Estimates from a network trained on simulations for real and hypothetical materials (not calculations).

amorphous Fe21B28P40Ta11
functional: ML-DFT-r2SCAN
remark: a learned potential made the glass
gravimetric density: 6.61 g/cc

a-Si–Y–Al–O–N (23.9 at.% Si, 12.8 at.% Y, 3.2 at.% Al, 36.7 at.% O and 23.4 at.% N)
functional: ML-r2SCAN+rVV10
remark: a learned potential made the glass
gravimetric density: 3.69 g/cc

amorphous Sn62Ga28In10 oxide
functional: ML-r2SCAN+rVV10
remark: a learned potential made the glass
gravimetric density: 6.35 g/cc

a-BTeS (atomic ratio B:Te:S = 7:43:50)
functional: ML-r2SCAN+rVV10
remark: a learned potential made the glass
gravimetric density: 4.00 g/cc

FeScB amorphous alloy (atomic ratio Fe:Sc:B = 64:13:23)
functional: ML-DFT-r2SCAN
remark: a learned potential made the glass
gravimetric density: 6.28 g/cc

a-Ta–Hf–O (16.5 at.% Ta, 14.1 at.% Hf and 69.4 at.% O)
functional: ML-r2SCAN+rVV10
remark: a learned potential made the glass
gravimetric density: 8.44 g/cc

a-ScTeS (atomic ratio Sc:Te:S = 6:36:58)
functional: ML-r2SCAN+rVV10
remark: a learned potential made the glass
gravimetric density: 3.84 g/cc

amorphous Si53Zn31W10In6 oxide
functional: ML-r2SCAN+rVV10
remark: a learned potential made the glass
gravimetric density: 3.83 g/cc

a-Al–Nb–Si–O (26.9 at.% Al, 5.5 at.% Nb, 4.4 at.% Si and 63.1 at.% O)
functional: ML-r2SCAN+rVV10
remark: a learned potential made the glass
gravimetric density: 3.43 g/cc

amorphous Ba97Si3 oxide
functional: ML-r2SCAN+rVV10
remark: a learned potential made the glass
gravimetric density: 5.48 g/cc

CoHfW amorphous alloy (atomic ratio Co:Hf:W = 66:24:10)
functional: ML-DFT-r2SCAN
remark: a learned potential made the glass
gravimetric density: 12.23 g/cc

a-Al–Sr–O (37.1 at.% Al, 3.7 at.% Sr and 59.3 at.% O)
functional: ML-r2SCAN+rVV10
remark: a learned potential made the glass
gravimetric density: 3.27 g/cc

a-InLaSe (atomic ratio In:La:Se = 14:14:72)
functional: ML-r2SCAN+rVV10
remark: a learned potential made the glass
gravimetric density: 5.28 g/cc

FeBC amorphous alloy (atomic ratio Fe:B:C = 61:33:6)
functional: ML-DFT-r2SCAN
remark: a learned potential made the glass
gravimetric density: 6.95 g/cc

a-GeSbSe (atomic ratio Ge:Sb:Se = 10:31:59)
functional: ML-r2SCAN+rVV10
remark: a learned potential made the glass
gravimetric density: 4.97 g/cc

amorphous Bi79Sr21 oxynitride with 50% N
functional: ML-r2SCAN+rVV10
remark: a learned potential made the glass
gravimetric density: 7.12 g/cc

a-Zn–In–O (36.4 at.% Zn, 10.9 at.% In and 52.7 at.% O)
functional: ML-r2SCAN+rVV10
remark: a learned potential made the glass
gravimetric density: 5.94 g/cc

a-Ti–Nb–Ge–O (14.1 at.% Ti, 11.6 at.% Nb, 5.7 at.% Ge and 68.6 at.% O)
functional: ML-r2SCAN+rVV10
remark: a learned potential made the glass
gravimetric density: 4.13 g/cc

CoY amorphous alloy (atomic ratio Co:Y = 85:15)
functional: ML-DFT-r2SCAN
remark: a learned potential made the glass
gravimetric density: 7.74 g/cc

amorphous Ta64P24Nb12
functional: ML-DFT-r2SCAN
remark: a learned potential made the glass
gravimetric density: 13.33 g/cc

a-Sn–Mg–Y–O (26 at.% Sn, 8.8 at.% Mg, 1.8 at.% Y and 63.4 at.% O)
functional: ML-r2SCAN+rVV10
remark: a learned potential made the glass
gravimetric density: 5.94 g/cc

a-Zr–Mg–Al–O (21.2 at.% Zr, 13.9 at.% Mg, 3.5 at.% Al and 61.5 at.% O)
functional: ML-r2SCAN+rVV10
remark: a learned potential made the glass
gravimetric density: 4.61 g/cc

a-SiTeSeS (atomic ratio Si:Te:Se:S = 15:18:25:42)
functional: ML-r2SCAN+rVV10
remark: a learned potential made the glass
gravimetric density: 3.35 g/cc

amorphous As12Se69Te19
functional: ML-r2SCAN+rVV10
remark: a learned potential made the glass
gravimetric density: 4.64 g/cc

a-Ti–Zr–Hf–O (18 at.% Ti, 9 at.% Zr, 6.3 at.% Hf and 66.7 at.% O)
functional: ML-r2SCAN+rVV10
remark: a learned potential made the glass
gravimetric density: 5.52 g/cc

CoScB amorphous alloy (atomic ratio Co:Sc:B = 81:14:5)
functional: ML-DFT-r2SCAN
remark: a learned potential made the glass
gravimetric density: 7.49 g/cc

amorphous Zr62Ta17Ni11Mo10
functional: ML-DFT-r2SCAN
remark: a learned potential made the glass
gravimetric density: 8.49 g/cc

amorphous Ta81Y12Ti4Si3 oxide
functional: ML-r2SCAN+rVV10
remark: a learned potential made the glass
gravimetric density: 7.12 g/cc

a-GeTeSe (atomic ratio Ge:Te:Se = 31:53:16)
functional: ML-r2SCAN+rVV10
remark: a learned potential made the glass
gravimetric density: 5.14 g/cc

a-HfGeTeSe (atomic ratio Hf:Ge:Te:Se = 8:6:71:15)
functional: ML-r2SCAN+rVV10
remark: a learned potential made the glass
gravimetric density: 5.64 g/cc

a-InGeTe (atomic ratio In:Ge:Te = 19:50:31)
functional: ML-r2SCAN+rVV10
remark: a learned potential made the glass
gravimetric density: 5.70 g/cc

a-Hf–Al–Y–O (21.4 at.% Hf, 8.6 at.% Al, 5.7 at.% Y and 64.3 at.% O)
functional: ML-r2SCAN+rVV10
remark: a learned potential made the glass
gravimetric density: 7.62 g/cc